Estimated by a model fitted to DFT

rhombohedral LaAlO$_{3}$, nearest-neighbor Ba$_\text{La}$–Sc$_\text{La}$ pair by ML-estimated hybrid DFT (HSE06) => binding energy of the complex (Ba$_\text{La}^{0}$ + Sc$_\text{La}^{0}$ → (Ba$_\text{La}$–Sc$_\text{La}$)$^{0}$, positive if bound) 0.31 eV
GaSb (gallium antimonide), nearest-neighbor O$_\text{Sb}$–Cu$_\text{i}$ pair by ML-estimated hybrid DFT (HSE06) => binding energy of the complex (O$_\text{Sb}^{+}$ + Cu$_\text{i}^{+}$ → (O$_\text{Sb}$–Cu$_\text{i}$)$^{2+}$, positive if bound) 0 eV
diamond cubic Si (space group Fd-3m), Be on Si's site next to interstitial O by estimated hybrid DFT (HSE06) (remark: shallow levels aren't counted) => acceptor ionization energy (0/-) 0.19 eV
rutile GeO$_{2}$ (space group P4$_{2}$/mnm, no. 136), nearest-neighbor Al$_\text{Ge}$–Cl$_\text{i}$ pair by ML-hybrid DFT (HSE06) (remark: shallow levels aren't counted) => ε(0/2-) − E$_{v}$ 3.46 eV
GaN (gallium nitride), nearest-neighbor La$_\text{Ga}$–C$_\text{i}$ pair by ML-hybrid DFT (HSE06) => binding energy of the complex (La$_\text{Ga}^{0}$ + C$_\text{i}^{-}$ → (La$_\text{Ga}$–C$_\text{i}$)$^{-}$, positive if bound) 0.5 eV
monoclinic Ga$_{2}$O$_{3}$, nearest-neighbor Ca$_\text{Ga}$–Mg$_\text{Ga}$ pair by estimated hybrid DFT (HSE06) => binding energy of the complex (Ca$_\text{Ga}^{-}$ + Mg$_\text{Ga}^{0}$ → (Ca$_\text{Ga}$–Mg$_\text{Ga}$)$^{-}$, positive if bound) 0.22 eV
ZnTe (space group F-43m), C on Te's site next to Re on Zn's site by ML-estimated hybrid DFT (HSE06) => binding energy of the complex (C$_\text{Te}^{2-}$ + Re$_\text{Zn}^{0}$ → (C$_\text{Te}$–Re$_\text{Zn}$)$^{2-}$, positive if bound) 0.22 eV
ordered Hf$_{0.5}$Zr$_{0.5}$O$_{2}$ (space group Pc, no. 7), nearest-neighbor C$_\text{O}$–Si$_\text{Zr}$ pair, long-range-ordered alloy by surrogate hybrid DFT (HSE06) => binding energy of the complex (C$_\text{O}^{4+}$ + Si$_\text{Zr}^{0}$ → (C$_\text{O}$–Si$_\text{Zr}$)$^{4+}$, positive if bound) 2.94 eV
θ-Al$_{2}$O$_{3}$, nearest-neighbor B$_\text{Al}$–Li$_\text{Al}$ pair by surrogate hybrid DFT (HSE06) (remark: shallow levels aren't counted) => ε(2+/+) − E$_{v}$ 0.12 eV
BAs (space group F-43m, no. 216), Ta–vacancy pair moving on the B sublattice, zinc-blende, +1 charge state by ML-estimated DFT (r2SCAN) => migration barrier 3.89 eV
NiSi2 (space group Fm-3m), Zn migration by the vacancy mechanism, fluorite-type, on Si's site, paired with a vacancy of Si by estimated DFT (r2SCAN) => migration barrier 1.75 eV
InGaZnO4 (space group P2/m), B on Zn's site next to Be on In's site, an ordered alloy by surrogate hybrid DFT (HSE06) => binding energy of the complex (B$_\text{Zn}^{+}$ + Be$_\text{In}^{+}$ → (B$_\text{Zn}$–Be$_\text{In}$)$^{2+}$, positive if bound) 0.14 eV